Estimates for ideal, clean interfaces

| Compound | Functional | Remark | Result |
|---|---|---|---|
| film of TiTe$_2$(0001) on DyH$_2$(111) | ML-estimated r2SCAN+rVV10 | - | work of separation (WoS) 1.31 J/m^2 |
| film of SnF$_4$(001) on Bi$_2$O$_2$Se(103) | ML-estimated r2SCAN+rVV10 | - | work of separation (WoS) 0.35 J/m^2 |
| film of Cr$_2$AlC(10$\bar{1}$0) on Sb(0001) | ML-estimated r2SCAN+rVV10 | - | work of separation (WoS) 0.86 J/m^2 |
| Pm-3m RbGeI3(110) on Pm-3m BaSnO3(110) | ML-estimated r2SCAN+rVV10 | - | work of separation (WoS) 0.7 J/m^2 |
| film of LiF(100) on MgGeAs$_2$(110) | ML-estimated r2SCAN+rVV10 | - | work of separation (WoS) 0.27 J/m^2 |
| interface between W(110) and V-terminated cubic perovskite-type SrVO$_3$(001) | ML-estimated r2SCAN+rVV10 | this method has passed no lab check, and failed one on pairs that react | interfacial cleavage energy 3.13 J/m^2 |
| film of SnTe(110) on RuSb$_2$(110) | ML-estimated r2SCAN+rVV10 | - | work of separation (WoS) 0.72 J/m^2 |
| film of PtSn$_2$(111) on ZrB$_{12}$(111) | ML-estimated r2SCAN+rVV10 | - | work of separation (WoS) 1.76 J/m^2 |
| film of CrSBr(001) on InF$_3$(11$\bar{2}$0) | ML-estimated r2SCAN+rVV10 | - | work of separation (WoS) 0.21 J/m^2 |
| film of In(101) on cubic GeTe(110) | ML-estimated r2SCAN+rVV10 | this method failed a lab check: work of separation | work of separation (WoS) 0.67 J/m^2 |
| film of PtSi(101) on Ga$_2$Te$_5$(100) | ML-estimated r2SCAN+rVV10 | this method failed a lab check: work of separation | work of separation (WoS) 0.83 J/m^2 |
| film of Hf$_2$S(0001) on ZrSi(001) | ML-estimated r2SCAN+rVV10 | - | work of separation (WoS) 3.27 J/m^2 |
| Fm-3m Co2FeAl(100) on Fm-3m CaSe(100) | ML-estimated r2SCAN+rVV10 | this method failed a lab check: work of separation | work of separation (WoS) 1.48 J/m^2 |
| interface between Cu(111) and Al-terminated 211 MAX-type Ti$_2$AlC(0001) | ML-estimated r2SCAN+rVV10 | this method has passed no lab check, and failed one on pairs that react | interfacial cleavage energy 3.21 J/m^2 |
| film of tetragonal GeO$_2$(100) on Bi$_2$Te$_3$(0001) | ML-estimated r2SCAN+rVV10 | - | work of separation (WoS) 0.21 J/m^2 |
| Fm-3m TiN(100) on P-3m1 Pr2O2Se(0001) | ML-estimated r2SCAN+rVV10 | this method failed a lab check: work of separation | work of separation (WoS) 1.03 J/m^2 |
| film of VP(10$\bar{1}$0) on BaTiF$_6$(11$\bar{2}$0) | ML-estimated r2SCAN+rVV10 | this method failed a lab check: work of separation | work of separation (WoS) 0.47 J/m^2 |
| interface between Na(110) and CrB-type NbB(010) | ML-estimated r2SCAN+rVV10 | this method has passed no lab check, and failed one on pairs that react | interfacial cleavage energy 1.25 J/m^2 |
| Fm-3m YH2(111) on Pnma SrCaGe(101) | ML-estimated r2SCAN+rVV10 | this method failed a lab check: work of separation | work of separation (WoS) 0.99 J/m^2 |
| film of Pd$_4$Se(001) on LiPb(10$\bar{1}$1) | ML-estimated r2SCAN+rVV10 | - | work of separation (WoS) 2.55 J/m^2 |
| film of Zr(10$\bar{1}$0) on cubic GaN(110) | ML-estimated r2SCAN+rVV10 | this method failed a lab check: work of separation | work of separation (WoS) 3.19 J/m^2 |
| interface between Ni(111) and anti-anatase-type Mo$_2$N(100) | ML-estimated r2SCAN+rVV10 | this method has passed no lab check, and failed one on pairs that react | interfacial cleavage energy 3.77 J/m^2 |
| I-42d CuAlSe2(101) on R3m BaTiO3(11-20) | ML-estimated r2SCAN+rVV10 | - | work of separation (WoS) 1.23 J/m^2 |
| Pm-3m Ni3Ge(100) on P-6m2 WN(10-10) | ML-estimated r2SCAN+rVV10 | - | work of separation (WoS) 3.46 J/m^2 |
| interface between Zr(0001) and olivine-type BeAl$_2$O$_4$(101) | ML-estimated r2SCAN+rVV10 | this method failed a lab check: a work of adhesion's change between two substrates | interfacial cleavage energy 2.27 J/m^2 |
| film of TaRu(110) on Nb$_3$Si$_2$(110) | ML-estimated r2SCAN+rVV10 | - | work of separation (WoS) 4.72 J/m^2 |
| film of Bi$_2$SiO$_5$(110) on ilmenite-type CaSnO$_3$(10$\bar{1}$4) | ML-estimated r2SCAN+rVV10 | - | work of separation (WoS) 1.15 J/m^2 |
| film of Ir(111) on PtCoO$_2$(01$\bar{1}$2) | ML-estimated r2SCAN+rVV10 | - | work of separation (WoS) 2.86 J/m^2 |
| film of Be(10$\bar{1}$0) on LaSe(100) | ML-estimated r2SCAN+rVV10 | - | work of separation (WoS) 1.62 J/m^2 |
| film of Ba$_4$As$_2$O(001) on TcP$_3$(100) | ML-estimated r2SCAN+rVV10 | - | work of separation (WoS) 0.93 J/m^2 |
| interface between La(001) and Al$_2$O$_3$(11$\bar{2}$0) (corundum type) | ML-estimated r2SCAN+rVV10 | this method failed a lab check: a work of adhesion's change between two substrates | interfacial cleavage energy 1.4 J/m^2 |
| film of NdB$_3$O$_6$(10$\bar{1}$) on LaSF(101) | ML-estimated r2SCAN+rVV10 | - | work of separation (WoS) 0.65 J/m^2 |